Estimated by a model fitted to DFT

{"compound": "hexagonal NbSe₂(0001) covered by cubic Na(110)", "method": "ML-estimated r2SCAN+rVV10", "ideal work of separation [J/m²]": 1.45}
{"compound": "hexagonal ZnO(101̄0) covered by rhombohedral RbSmO₂(0001)", "method": "ML-estimated r2SCAN+rVV10", "ideal work of separation [J/m²]": 0.48}
{"compound": "film of Ag(001) on La₂SiO₅(100) (X1 oxyorthosilicate structure)", "method": "ML-estimated r2SCAN+rVV10", "remark": "this method failed a lab check: a work of adhesion's change between two substrates", "ideal work of separation [J/m²]": 0.76}
{"compound": "Ni(111) on B-ended TaB2(0001) (aluminium diboride structure)", "method": "ML-estimated r2SCAN+rVV10", "remark": "this method has passed no lab check, and failed one on pairs that react", "ideal work of separation [J/m²]": 4.43}
{"compound": "hexagonal AlTi₄N₃(0001) covered by hexagonal Hf₅Ge₃(0001)", "method": "ML-estimated r2SCAN+rVV10", "ideal work of separation [J/m²]": 4.16}
{"compound": "film of Ir(001) on YTaO₄(1̄11) (M′-fergusonite structure)", "method": "ML-estimated r2SCAN+rVV10", "remark": "this method failed a lab check: a work of adhesion's change between two substrates", "ideal work of separation [J/m²]": 1.38}
{"compound": "cubic C(100) covered by orthorhombic ZrSi(001)", "method": "ML-estimated r2SCAN+rVV10", "remark": "this method failed a lab check: work of separation", "ideal work of separation [J/m²]": 5.27}
{"compound": "trigonal BaMg₂Sb₂(0001) covered by cubic CoAl(110)", "method": "ML-estimated r2SCAN+rVV10", "remark": "this method failed a lab check: work of separation", "ideal work of separation [J/m²]": 1.73}
{"compound": "cubic ZnCr₂O₄(100) covered by cubic KZnF₃(100)", "method": "ML-estimated r2SCAN+rVV10", "ideal work of separation [J/m²]": 1.89}
{"compound": "tetragonal La₂O₂Te(102) covered by cubic YSe(100)", "method": "ML-estimated r2SCAN+rVV10", "remark": "this method failed a lab check: work of separation", "ideal work of separation [J/m²]": 0.9}
{"compound": "monoclinic ZnWO₄(010) covered by cubic Au(110)", "method": "ML-estimated r2SCAN+rVV10", "remark": "this method failed a lab check: work of separation", "ideal work of separation [J/m²]": 0.68}
{"compound": "orthorhombic Cu₂GeTe₃(010) covered by hexagonal MnSb(101̄0)", "method": "ML-estimated r2SCAN+rVV10", "ideal work of separation [J/m²]": 1.15}